Estimated by a model fitted to DFT

We ran ML-HSE06 on the Si_Hf substitutional defect next to C on the Hf sublattice in monoclinic HfO2 (P21/c) and found that its pair binding energy at total charge -6 is -0.07 eV.

We ran ML-estimated HSE06 on Cl on the O sublattice as a nearest neighbour of the Fe_i defect in α-Al2O3 (R-3c) and found that its pair binding energy (Cl_O(+1) + Fe_i(+2) → Cl_O–Fe_i(+3)) is -0.62 eV.

When a Ta_Ga substitution next to a vacant N site in wurtzite GaN (P63mc) is calculated with estimated HSE06, the reaction energy gain for Ta_Ga(0) + v_N(-1) → Ta_Ga–v_N(-1) is 2.19 eV.

We ran ML-HSE06 on the Al_Ge-In_Ge complex in germanium and found that its binding energy (positive if they attract) (between neutral defects) is -0.12 eV.